Machine-learning estimates (not simulated directly):

crystal; symmetry; system; theory; remark; result
copper rhodium sulfide (CuRhS₂); No. 60; (310) slab; ML-r²SCAN+rVV10; -; surface energy 0.98 J/m²
amorphous Si66Al17Zr17 oxide; -; -; ML-r2SCAN; a learned potential made the glass; static dielectric constant 5.89
B₄O₁₂V₃Y; No. 146; -; ML-HSE06; -; electronic permittivity 3.66
La₂O₂Te; No. 139; tellurium monovacancy (V_Te); ML-HSE06; further charges may be stable; transition level above valence band (+1/0) 2.29 eV
tungsten arsenide (WAs); No. 187; -; ML-r²SCAN, from the Fermi surface; -; mean plasma frequency 5.80 eV
monolayer TiS3 on Os(10-10); -; -; ML-r²SCAN+rVV10; -; unrelaxed work of separation 4.13 J/m²
monolayer MoS2 on Ru(0001); -; -; ML-r²SCAN+rVV10; -; unrelaxed work of separation 1.71 J/m²
amorphous Ge–Se–S (30 at.% Ge, 46 at.% Se and 24 at.% S); -; -; an ML model of a learned potential; -; density 3.39 g/cm³
Hf₂PdZn₃ intermetallic; No. 69; (101) slab; ML-r2SCAN; -; work function 4.11 eV
barium cadmium phosphide (BaCd₅P₄); No. 164; barium monovacancy (V_Ba), at the chemical potential limit most favorable to the defect; ML-r²SCAN with HSE06 band edges; further charges may be stable; formation energy with Fermi level in mid gap 0.78 eV
Sr₃Ni on top of a-Al₂O₃; -; -; ML-r2SCAN; "a learned potential made the glass; this method failed a lab check"; effective work function 3.24 eV
junction between Ga₀.₆₈₇₅In₀.₃₁₂₅As and In₀.₉₃₇₅Ga₀.₀₆₂₅As₀.₃₁₂₅P₀.₆₈₇₅ on a (110) InP substrate; -; -; ML-HSE06 + SOC; this method failed a lab check; electron barrier from the first layer into the second 0.22 eV
Ba3Zn3Se3O4; P63/mmc; -; ML-r2SCAN; -; formation energy -1.90 eV per atom
amorphous Si73Nb18Ti9; -; -; ML-r2SCAN; a learned potential made the glass; formation energy -0.04 eV/atom
strontium niobium sulfide (SrNb₂S₄); No. 57; sulfur antisite on the strontium site (S_Sr); ML-r²SCAN with HSE06 band edges; further charges may be stable; transition level above valence band (+1/0) 0.01 eV
gallium aluminum nitride (GaAlN₂); No. 26; magnesium replacing gallium (Mg_Ga); ML-HSE06; further charges may be stable; transition level above valence band (0/-1) 0.52 eV
Be₂GaGe₂N₅; No. 20; -; ML-DD-RSH-CAM with spin-orbit coupling; -; estimated band gap 4.90 eV
junction between NaTaO₃ and BaZrO₃ on a (001) KNbO₃ substrate; -; -; an ML model of a dielectric-dependent hybrid + SOC; this method failed a lab check; hole barrier from the first layer into the second 0.15 eV
amorphous Si93H7 at 2.281 g/cm³; -; -; ML-r2SCAN; a learned potential made the glass; static dielectric constant 16.0
Zn(0001)/TiS₃ monolayer; -; -; ML-r²SCAN+rVV10; -; unrelaxed work of separation 0.50 J/m²
ZrGa₂ in contact with CdTe(001); -; -; ML-r2SCAN; -; interface energy 0.64 J/m²
amorphous Sb72La22Sr6 oxide; -; -; ML-r2SCAN; a learned potential made the glass; formation energy -2.23 eV/atom
amorphous Zr-Hf-O-N (cation ratio Zr:Hf = 63:37, N/(N+O) = 0.3); -; -; ML-r²SCAN with HSE06's shift; "a learned potential made the glass; this method failed a lab check"; estimated Tauc gap 3.43 eV
amorphous N76B24 oxynitride with 16% N; -; -; ML-r²SCAN+rVV10; a learned potential made the glass; density 3.08 g/cm³